Rough figures, taken from calculations and perturbed at random.

For a vertical SnSe2/Mo0.5W0.5Te2 heterostructure of monolayers (remark: unreliable, as it has next to no gap; this method failed a lab check: barrier for holes), the VBM of Mo0.5W0.5Te2 relative to SnSe2 expected from approximate r2SCAN+rVV10 with HSE06 band edges is about 0.90 eV.
For a system consisting of the H interstitial at the interface between Si0.5Ge0.5 and the Si(001) substrate (1.69×10¹⁴ per cm²) (remark: the alloy is an ordered stand-in), the approximate HSE06 ΔE (interstitial in Si0.5Ge0.5 interior minus main interface site) is about 0.15 eV.
Density functional theory with approximate r2SCAN puts the (0/1-) CTL above the VBM for Zn on Ga's site in wurtzite GaN (P63mc) at about -0.3 eV.
Density functional theory with approximate HSE06 puts the solute energy difference (germanium interior minus silicon interior) for C substituting for Ge or Si at the Ge/Si(001) heterointerface (1.69×10¹⁴ per cm²) at about 0.25 eV.
With approximate r2SCAN+rVV10, the W_sep for Ag(111) on Pd2Si(0001) (Fe2P structure) is about 1.8 J m⁻².
Our approximate r2SCAN estimate of the Eb (F_O[1+] + Si_Hf[0] → (F_O-Si_Hf)[1+], energy released on pairing) for F on O's site next to Si on Hf's site in HfO2 (Pca21) is about 0.72 eV.
In this work, the VBM of PtF4 relative to SnSb2Te4 for Fdd2 PtF4(100)/R-3m SnSb2Te4(0001) at the approximate r2SCAN+rVV10 with HSE06 band edges level is about -2.38 eV.
